Estimates for ideal, clean interfaces

Within surrogate r2SCAN+rVV10, tetragonal Hf5Te4(100) covered by cubic Sr3SnO(100) is found to have an interface separation energy of 0.72 J/m².

hexagonal Ti2AlN(0001) covered by orthorhombic BaAg2(011) was studied in surrogate r2SCAN+rVV10, where its interface separation energy equals 2.17 J/m².

rhombohedral strontium nitride bromide (10-14) covered by orthorhombic tungsten ditelluride (001) was studied in surrogate r2SCAN+rVV10 (remark: this method failed a lab check: work of separation), where its interface separation energy equals 0.49 J/m².

silver(111) deposited on bismuth oxide (−101) was studied in surrogate r2SCAN+rVV10 (remark: this method failed a lab check: a work of adhesion's change between two substrates), where its work of interfacial separation per unit area equals 0.76 J/m².